Predictions of a model fitted to DFT for real and hypothetical materials (not simulated directly)

ML-DFT-r2SCAN run on Ag8Mg3Ni in R-3m finished: permittivity at 633 nm (ε2) = 8.4
ML-DFT-r2SCAN run on Au5InP in P4/mmm finished: lowest plasma frequency = 5.99 eV